CaMgP4Si2 [Pa-3] / ML-r2SCAN and r2SCAN+rVV10 / electronic contribution to the dielectric constant: 9.0
P9Si [C2/m] / ML-DFT (r2SCAN) / electronic part of the relative permittivity at the r²SCAN level: 7.79
Be8ZnPd2O11 [Cc] / ML-DFT (r2SCAN) / electronic part of the relative permittivity at the r²SCAN level: 4.44
Be3(VO4)2·2H2O [C2/c] / ML-hybrid DFT (HSE06) / electronic contribution to the dielectric constant: 2.97
CsGeNbO5 [P-1] / ML-HSE06, on the structure from r2SCAN+rVV10 / ε_∞ (HSE06): 3.60
Ca2SnS4 [Cmcm] / ML-DFT (r2SCAN) / electronic part of the relative permittivity at the r²SCAN level: 4.83
BBaF2GaO3 [P63/m] / ML-DFT (r2SCAN) / electronic contribution to the dielectric constant: 2.80
F4LuNa [P4/nbm] / ML-DFT (r2SCAN) / electronic contribution to the dielectric constant: 2.22
RbMgP [F-43m] / ML-DFT (r2SCAN) / electronic contribution to the dielectric constant: 5.84
F24MgNa3P3Sn [P1] / ML-DFT (r2SCAN) / electronic part of the relative permittivity at the r²SCAN level: 1.86
Be3Mg10Ni2O15 [R-3] / ML-r2SCAN and HSE06 / electronic contribution to the dielectric constant: 3.15
H7HgO11Se7Y9 [Pc] / ML-DFT (r2SCAN) / electronic part of the relative permittivity at the r²SCAN level: 5.39
As2F12K5 [P-1] / ML-hybrid DFT (HSE06) / electronic contribution to the dielectric constant: 2.04
Co2O10SeTe3 [Pnma] / ML-r2SCAN+U and HSE06 / electronic contribution to the dielectric constant: 3.96
BaO6Ta2 [R32] / ML-DFT (r2SCAN) / electronic contribution to the dielectric constant: 4.43
Ag3BiSe3 [F222] / ML-hybrid DFT (HSE06) / electronic contribution to the dielectric constant: 10.7
KLuO8W2 [C2/c] / ML-DFT (r2SCAN) / electronic contribution to the dielectric constant: 4.10
Hg2I12Mn2N3 [P-1] / ML-DFT (r2SCAN) / electronic part of the relative permittivity at the r²SCAN level: 5.80
InO6SSc [P21] / ML-hybrid DFT (HSE06) / electronic contribution to the dielectric constant: 3.40
Ba2MgO9Ti3 [P-1] / ML-r2SCANh / electronic contribution to the dielectric constant: 3.78
FOY [Fddd] / ML-hybrid DFT (HSE06) / electronic contribution to the dielectric constant: 2.93
Rb2CO3 [P21/c] / ML-DFT (r2SCAN) / electronic contribution to the dielectric constant: 2.33
Cu2MnS4Si [I-42m] / ML-r2SCAN and PBEsol+U / electronic contribution to the dielectric constant: 7.63
AlNa3Te3 [C2/m] / ML-r2SCAN and PBEsol+U / electronic contribution to the dielectric constant: 5.07